All results below come from a machine-learned surrogate that estimates what the named method would give; none is a calculation or measurement. Some random noise has been added.

ML-estimated r2SCAN predicts the relaxed work of separation (cost per unit area of detaching the film, with the impurity on the more favourable face) for Ir(111) deposited over 3.3 N atoms per square nanometre on Sr2TiO4(001) (K2NiF4 structure) (remark: not checked against measurements) to be 0.8 J/m2.
The ML-estimated r2SCAN+rVV10 result for the separation energy per unit area (after relaxation, impurity kept on the side that minimizes the energy) of the NiAl(110)/VC(001) (rock salt structure) interface with Ti at a coverage of 1/3 ML (remark: this method has passed no lab check, and failed one on pairs that react) is 3.4 J/m2.
The entry for Tl(0001) deposited over 12.7 atoms of Cl per square nanometre on rock salt-type TiC(001) (remark: this method has passed no lab check, and failed one on pairs that react) records the ML-estimated r2SCAN+rVV10 interfacial work of separation (both surfaces relaxed, impurity retained by the one that binds it more strongly) as 0.40 J/m².
As for the Al(111)/ZrSi(210) (FeB structure) interface with 5.5 S atoms per square nanometre (remark: not checked against measurements), the relaxed separation work with ML-estimated r2SCAN comes out at 0.8 J/m².
The table lists the ML-estimated r2SCAN interfacial work of separation (both surfaces relaxed, impurity retained by the one that binds it more strongly) for rhombohedral perovskite-type LaAlO3(10-10) covered first with 2.9e14 atoms/cm² of N and then with NiAl(110) (remark: not checked against measurements) as 0.8 J/m2.
The ML-estimated r2SCAN+rVV10 data give the film-substrate work of separation (including relaxation, with the impurity remaining on the surface where it is more stable) for the Sn(100)-on-BaO(001) (rock salt structure) interface carrying B at a dose of 4.4e14 cm^-2 (remark: this method failed a lab check: a work of adhesion's change between two substrates) as 1.43 J/m2.
